P63mc MoN(11-20) on Pnma NiSi(011) by ML-r2SCAN+rVV10 (remark: this method failed a lab check) -> work of separation 3.2 J/m²
P-6m2 WC(10-10) on P63/mmc MoS2(0001) by ML-r2SCAN+rVV10 (remark: this method failed a lab check) -> work of separation 0.4 J/m²
film of TaNi2(110) on magnesium silicide (111) by ML-r2SCAN+rVV10 (remark: this method failed a lab check) -> work of separation 2.2 J/m²
film of NdHg(110) on indium oxide (110) by ML-r2SCAN+rVV10 (remark: this method failed a lab check) -> work of separation 2.9 J/m²
film of niobium diarsenide (20-1) on pentatungsten trisilicide (110) by ML-r2SCAN+rVV10 (remark: this method failed a lab check) -> work of separation 3.0 J/m²
film of yttrium oxide (110) on Ba3GeO(010) by ML-r2SCAN+rVV10 (remark: this method failed a lab check) -> work of separation 1.2 J/m²
film of AuZn(100) on bismuth oxyfluoride (001) by ML-r2SCAN+rVV10 (remark: this method failed a lab check) -> work of separation 0.7 J/m²
film of 1T'-MoTe2(001) on BaAgSb(11-20), lattice match 2 by ML-r2SCAN+rVV10 (remark: this method failed a lab check) -> work of separation 0.5 J/m²
film of lithium orthoniobate (100) on AlGaAs2(100) [zincblende (110)] by ML-r2SCAN+rVV10 (remark: this method failed a lab check) -> work of separation 0.5 J/m²
film of thallium bismuth sulfide (01-12) on zinc gallate (110) by ML-r2SCAN+rVV10 (remark: this method failed a lab check) -> work of separation 0.9 J/m²
P4/nmm ZrSiSe(001) on P63/mmc BN(0001) by ML-r2SCAN+rVV10 (remark: this method failed a lab check) -> work of separation 0.3 J/m²
P6/mmm ScB2(0001) on I-42d CuInS2(110) by ML-r2SCAN+rVV10 (remark: this method failed a lab check) -> work of separation 2.8 J/m²
film of magnesium stannide (111) on Ba2TiSi2O8(110) by ML-r2SCAN+rVV10 (remark: this method failed a lab check) -> work of separation 1.0 J/m²
film of rhombohedral alumina(0001) on monoclinic indium oxide (100) by ML-r2SCAN+rVV10 (remark: this method failed a lab check) -> work of separation 1.5 J/m²
film of cesium oxide (0001) on Ag2BaGeS4(001) by ML-r2SCAN+rVV10 (remark: this method failed a lab check) -> work of separation 0.3 J/m²
Fm-3m BaSe(100) on P-4m2 Si3Ge(112) [diamond structure (110)] by ML-r2SCAN+rVV10 (remark: this method failed a lab check) -> work of separation 0.6 J/m²